Approximate values: calculated results with some random noise added.

Modelling migration of the gallium interstitial in rhombohedral yttrium oxyfluoride (R-3m, charge state +1) with approximate HSE, one finds that the (0 0 1) in-plane migration barrier is about 1.3 eV.
Question: For migration of the nickel interstitial in zinc-blende boron arsenide (F-43m, charge state 0), what is the ΔEm for 3D migration in approximate HSE? Answer: 1.10 eV.
We report the approximate r²SCAN ΔEm for 3D migration for Pd migration by the interstitial mechanism in Al2O3 (R-3c, corundum, charge +2, unpaired electrons: 2) (remark: If the spin changes on the way, to 0 unpaired electrons, the barrier in r2SCAN could be as low as 2.42 eV; If the spin changes on the way, to 0 unpaired electrons, the barrier in HSE06 could be as low as 2.41 eV) as about 3.10 eV.
Approximate r²SCAN puts the (0 0 1) in-plane migration barrier for Ag migration by the interstitial mechanism in MoS2 (P63/mmc, bulk 2H, charge +1) at 0.21 eV.
For reference, the approximate r²SCAN migration barrier along [1 0 1] for migration of the tantalum interstitial in monoclinic zirconium oxide (P21/c, charge state +2, unpaired electrons: 1) is 2.7 eV.
Density functional theory with approximate HSE puts the ΔEm for 3D migration for migration of the indium interstitial in rhombohedral lanthanum aluminum oxide (R-3c, charge state +3) (remark: The lowest form distorts the whole of the smaller supercell, so paths through it had only the larger one's lighter search) at about 1.09 eV.
Modelling Ta migration by the vacancy mechanism in HfO2 (P21/c, monoclinic, on Hf's site, paired with a vacancy of Hf, charge -3) with approximate r²SCAN, one finds that the migration barrier along [0 0 1] is about 3.69 eV.
For vacancy-assisted diffusion of substitutional aluminum on molybdenum sites in molybdenum (Mo), the approximate r²SCAN ΔEm for 3D migration is 1.6 eV.
What does approximate r²SCAN give for the migration barrier along [0 0 1] of migration of the ruthenium interstitial in α-quartz germanium oxide (P3121, charge state +2, unpaired electrons: 2) (remark: If the spin changes on the way, to 4 unpaired electrons, the barrier in r2SCAN could be as low as 0.44 eV; If the spin changes on the way, to 4 unpaired electrons, the barrier in HSE06 could be as low as 0.42 eV)? 0.6 eV.
The approximate HSE data give the ΔEm for 3D migration for migration of the iron interstitial in zinc-blende boron arsenide (F-43m, charge state 0, unpaired electrons: 2) as about 2.25 eV.
The short answer is that the approximate HSE migration barrier along [0 0 1] for migration of the zinc interstitial in rutile titania (P42/mnm, charge state +2) is about 0.0 eV.
The (0 0 1) in-plane migration barrier for S migration by the vacancy mechanism in BeO (P63mc, wurtzite, on O's site, paired with a vacancy of O, charge 0) (remark: At the highest saddle the closed shell isn't the lowest electronic state), according to approximate HSE, is 5.06 eV.
Here the ΔEm for 3D migration for migration of the tin interstitial in rhombohedral lithium tantalate (R3c, charge state +2) is given by approximate r²SCAN as 3.92 eV.
